Machine-learning estimates for real and hypothetical materials.

1. Ca<sub>3</sub>MnBr<sub>8</sub> in R-3m: ML-r²SCAN+U+rVV10 formation energy per atom -2.0 eV/atom
2. K<sub>2</sub>Pt(111) (Fm-3m) with a MoTe<sub>2</sub>(0001) (P6<sub>3</sub>/mmc) overlayer, coincidence cell 2: ML-r²SCAN+rVV10 with HSE06 band edges valence band step from K<sub>2</sub>Pt to MoTe<sub>2</sub> -0.7 eV
3. (100) Cu<sub>2</sub>SbSe<sub>3</sub> surface in Pnma: ML-r²SCAN+rVV10 workfunction 5.1 eV
4. (310) Ca<sub>4</sub>Sb<sub>6</sub>O<sub>19</sub> surface in I23, from the bulk band edges: ML-HSE06 ionization energy 8.1 eV
5. Ca2As2O5 in Pnma, (101) surface: ML-r2SCAN ionization energy 5.2 eV
6. amorphous Ge21Te69Se10: ML-r²SCAN+rVV10 (remark: a learned potential made the glass) tensile modulus 19 GPa
7. (201) V<sub>3</sub>Ge<sub>2</sub> surface in P4/mbm: ML-PBEsol workfunction 4.6 eV
8. LaAl0.75Sc0.25O3/SrZrO3 on KTaO3(001): an ML model of a dielectric-dependent hybrid+SOC (remark: this method failed a lab check) conduction band step from LaAl<sub>0.75</sub>Sc<sub>0.25</sub>O<sub>3</sub> to SrZrO<sub>3</sub> -0.5 eV
9. NdSc<sub>3</sub>Al<sub>2</sub>Ga<sub>6</sub>O<sub>18</sub> in P2<sub>1</sub>/c, Ga on the Sc site: ML-r²SCAN with HSE06 band edges (remark: further charges may be stable; 4f levels left out) donor level (+/0) above E<sub>v</sub> 0.9 eV
10. C<sub>8</sub>H<sub>9</sub>BF<sub>5</sub>OS in P-1: ML-r²SCAN+rVV10 electron effective mass m* 5 m_0
11. amorphous SiO<sub>2</sub>/HfO<sub>2</sub> interface modified by an oxide layer of 50 at.% Tb and 50 at.% Ce on a cation basis: ML-r2SCAN (remark: a learned potential made the glass; this method failed a lab check; the HfO2 is largely crystalline) V<sub>t</sub> shift -0.46 V
12. ZnF<sub>2</sub>(101) (P4<sub>2</sub>/mnm) with a Pb(111) (Fm-3m) overlayer: ML-r²SCAN+rVV10 with HSE06 band edges (remark: this method failed a lab check) Φ<sub>Bn</sub> 0.8 eV
13. Li<sub>2</sub>O<sub>2</sub> in P-62m, S replacing O: ML-r²SCAN with HSE06 band edges (remark: further charges may be stable) acceptor level (0/−) above E<sub>v</sub> 3.6 eV
14. PaP<sub>2</sub>H<sub>7</sub> in Fddd, temperature: 300 K: ML-r²SCAN+rVV10 isotopically pure κ<sub>ph</sub> 5 W/(m·K)
15. NdN3O9 in C2221: ML-r2SCAN (remark: without LO-TO splitting) highest-frequency Γ mode without LO–TO splitting 1617 cm⁻¹
16. (201) Zr<sub>2</sub>FeO<sub>10</sub> surface in Pbam: ML-r2SCAN workfunction 6.2 eV